Estimated by a model fitted to DFT

ML-r²SCAN+rVV10 gives SrMg2As2(10-11) (P-3m1) with a Te(10-10) (P3_121) overlayer a work of separation W_sep of 0.44 J/m^2.

ML-r²SCAN+rVV10 predicts that SiO2(100) (P4_12_12) with a HfC(100) (Fm-3m) overlayer (remark: this method failed a lab check: work of separation) has a work of separation W_sep of 2.11 J/m^2.

ML-r²SCAN+rVV10 gives BP(111)B (F-43m) with a MgB2(0001) (P6/mmm) overlayer (remark: this method failed a lab check: work of separation) a work of separation W_sep of 2.8 J/m^2.

ML-r²SCAN+rVV10 gives P31c Si3N4(10-10) on Cmcm Sr2Ta2O7(010) a work of separation W_sep of 1.86 J/m^2.

ML-r²SCAN+rVV10 gives Pm-3m TbHg(111) on C2/c ZnSiO3(100) (remark: this method failed a lab check: work of separation) a work of separation W_sep of 2.78 J/m^2.

ML-r²SCAN+rVV10 predicts that CaHBr(001) (P4/nmm) with a Bi4Se3(0001) (R-3m) overlayer (remark: this method failed a lab check: work of separation) has a work of separation W_sep of 0.24 J/m^2.

ML-r²SCAN+rVV10 gives CuBS2(101) (I-42d) with a Ti4O5(101) (I4/m) overlayer (remark: this method failed a lab check: work of separation) a work of separation W_sep of 2.4 J/m^2.

ML-r²SCAN+rVV10 predicts that Fe4N(100) (Pm-3m) with a LaCu2(10-10) (P6/mmm) overlayer has a work of separation W_sep of 3.62 J/m^2.

ML-r²SCAN+rVV10 predicts that SrSe(100) (Fm-3m) with a NbSe2(0001) (P6_3/mmc) overlayer (remark: this method failed a lab check: work of separation) has a work of separation W_sep of 0.45 J/m^2.

ML-r²SCAN+rVV10 gives LiC(011) (Immm) with a Mo(100) (Im-3m) overlayer (remark: this method failed a lab check: work of separation) a work of separation W_sep of 2.36 J/m^2.

ML-r²SCAN+rVV10 predicts that ZrN(100) (Fm-3m) with a TmMg(100) (Pm-3m) overlayer has a work of separation W_sep of 2.19 J/m^2.

ML-r²SCAN+rVV10 gives Cmcm ZrSi2(010) on Pm-3m Cu3Au(100) a work of separation W_sep of 4.27 J/m^2.

ML-r²SCAN+rVV10 gives a film of Ir(111) on YSi(010) (CrB type) (remark: this method has passed no lab check, and failed one on pairs that react) a work of separation W_sep of 3.5 J/m^2.

ML-r²SCAN+rVV10 predicts that ScS(100) (Fm-3m) with a TiO(201) (C2/m) overlayer has a work of separation W_sep of 1.16 J/m^2.

ML-r²SCAN+rVV10 gives ThOS(001) (P4/nmm) with a Ba3Nb2O8(01-12) (R-3m) overlayer a work of separation W_sep of 0.93 J/m^2.

ML-r²SCAN+rVV10 gives Pt2Ge3(201) (Pnma) with a PtCoO2(01-12) (R-3m) overlayer a work of separation W_sep of 1.99 J/m^2.

ML-r²SCAN+rVV10 gives RbTbSe2(10-14) (R-3m) with a VP(10-10) (P6_3/mmc) overlayer (remark: this method failed a lab check: work of separation) a work of separation W_sep of 0.44 J/m^2.

ML-r²SCAN+rVV10 gives Mg2Ge(111) (Fm-3m) with a Ti2AlC(0001) (P6_3/mmc) overlayer (remark: this method failed a lab check: work of separation) a work of separation W_sep of 2.05 J/m^2.

ML-r²SCAN+rVV10 predicts that InN(10-10) (P6_3mc) with an In(110) (I4/mmm) overlayer (remark: this method failed a lab check: work of separation) has a work of separation W_sep of 1.51 J/m^2.

ML-r²SCAN+rVV10 predicts that GeTe(11-20) (R3m) with a RbLuO2(10-14) (R-3m) overlayer has a work of separation W_sep of 0.45 J/m^2.

ML-r²SCAN+rVV10 gives PbS(100) (Fm-3m) with a Ti3AlN(100) (Pm-3m) overlayer (remark: this method failed a lab check: work of separation) a work of separation W_sep of 2.05 J/m^2.

ML-r²SCAN+rVV10 gives a film of K(110) on Ni2Si(101) (Co2Si type) (remark: this method has passed no lab check, and failed one on pairs that react) a work of separation W_sep of 1.27 J/m^2.

ML-r²SCAN+rVV10 predicts that Pm-3m VIr3(110) on I4/mmm La2BiO2(101) has a work of separation W_sep of 2.31 J/m^2.

ML-r²SCAN+rVV10 predicts that Cd(10-10) (P6_3/mmc) with a HfMo2(111) (Fd-3m) overlayer has a work of separation W_sep of 3.32 J/m^2.

ML-r²SCAN+rVV10 predicts that SrMg(110) (Pm-3m) with a Ni3N(11-21) (P6_322) overlayer has a work of separation W_sep of 2.72 J/m^2.

ML-r²SCAN+rVV10 gives Ni2B(211) (I4/mcm) with a Sc2C(01-11) (P-3m1) overlayer a work of separation W_sep of 3.65 J/m^2.

ML-r²SCAN+rVV10 gives RuO2(110) (P4_2/mnm) with a Li(110) (Im-3m) overlayer a work of separation W_sep of 3.47 J/m^2.

ML-r²SCAN+rVV10 gives PdCu3(110) (Pm-3m) with a TiSi2(021) (Cmcm) overlayer a work of separation W_sep of 3.49 J/m^2.

ML-r²SCAN+rVV10 gives PdTe(10-10) (P6_3/mmc) with a RuAl(110) (Pm-3m) overlayer a work of separation W_sep of 2.38 J/m^2.

ML-r²SCAN+rVV10 gives a film of La(001) on Ti-terminated Ti3SiC2(0001) (312 MAX type) (remark: this method has passed no lab check, and failed one on pairs that react) a work of separation W_sep of 2.43 J/m^2.

ML-r²SCAN+rVV10 gives W2B(101) (I4/mcm) with a CoSi2(110) (Fm-3m) overlayer a work of separation W_sep of 4.45 J/m^2.

ML-r²SCAN+rVV10 gives TiSi(001) (Pnma) with a Nb3Si2(100) (P4/mbm) overlayer a work of separation W_sep of 5.21 J/m^2.